Rough figures, taken from calculations and perturbed at random.

The approximate r²SCAN number for the segregation energy E_seg from the AlN interior of As in place of N at the interface of AlN on GaN(0001) (0.71×10¹⁴ per cm²) is -1.5 eV.
Approximate HSE06 interface segregation energy E_seg with respect to bulk Si for Sn incorporated on Ge or Si sites at the boundary between the Ge layer and the underlying Si(110) (1.59×10¹⁴ cm⁻²): about 0.01 eV.
Property: segregation energy E_seg from the Al0.25Ga0.75As interior; system: the Sb-on-As substitutional defect at the interface of Al0.25Ga0.75As on (001)-oriented GaAs (1.56×10¹⁴ cm⁻²); approximate HSE06 value: -0.09 eV.
Q: What is the approximate r²SCAN segregation energy E_seg from the GaN interior for Sn in place of Al or Ga at the interface of Al0.25Ga0.75N on GaN(0001) (2.85×10¹⁴ per cm²)? A: about 0.03 eV.
The approximate HSE06 result for the segregation energy E_seg from the Si0.75Ge0.25 interior of Se in place of Ge or Si at the interface of Si0.75Ge0.25 on Si(110) (1.19×10¹⁴ per cm²) (remark: the alloy is an ordered stand-in) is 0.02 eV.
Going by approximate r²SCAN, the segregation energy E_seg from the Si0.75Ge0.25 interior for Br as an interstitial at the interface of Si0.75Ge0.25 on Si(110) (0.6×10¹⁴ per cm²) (remark: another sort of site lies lower; the alloy is an ordered stand-in) should be about -0.01 eV.
In the case of Zn in place of Ge or Si at the interface of Ge on Si(001) (1.69×10¹⁴ per cm²), the interface segregation energy E_seg with respect to bulk Si from approximate HSE06 is about -0.88 eV.
Approximate r²SCAN puts the segregation energy E_seg from the Si0.5Ge0.5 interior for interstitial Cl at the Si0.5Ge0.5/Si(001) interface (0.84×10¹⁴ cm⁻²) (remark: the alloy is an ordered stand-in) at about 0.05 eV.
This section concerns Se substituting for Ge or Si at the interface of Ge grown on Si0.25Ge0.75(001) (1.59×10¹⁴ cm⁻²) (remark: the alloy is an ordered stand-in), whose segregation energy E_seg from the Si0.25Ge0.75 interior in approximate r²SCAN is about -0.08 eV.
Method: approximate r²SCAN; property: segregation energy E_seg from the Si0.5Ge0.5 interior; structure: Si0.5Ge0.5 on (110) Si with Te substitution for either Ge or Si at the interface (0.6×10¹⁴ cm⁻²) (remark: the alloy is an ordered stand-in); value: 0.1 eV.
If you need the interface segregation energy E_seg with respect to bulk Si for Pb in place of Ge or Si at the interface of Ge on Si(110) (1.59×10¹⁴ per cm²), approximate HSE06 gives about 0.04 eV.
If approximate r²SCAN is used for Si0.75Ge0.25 on (110) Si with Te substitution for either Ge or Si at the interface (1.19×10¹⁴ cm⁻²) (remark: the alloy is an ordered stand-in), the resulting segregation energy E_seg from the Si0.75Ge0.25 interior is 0.02 eV.
Note on an interfacial Ge impurity occupying the Al, Ga or In site in the In0.5Al0.5As-on-In0.5Ga0.5As(001) heterostructure (1.44×10¹⁴ cm⁻²): segregation energy E_seg from the In0.5Ga0.5As interior with approximate HSE06 is 0.09 eV.
This section concerns Sb in place of Ge or Si at the interface of Si0.75Ge0.25 on Si(110) (1.19×10¹⁴ per cm²) (remark: the alloy is an ordered stand-in), whose segregation energy E_seg from the Si0.75Ge0.25 interior in approximate HSE06 is about -0.07 eV.
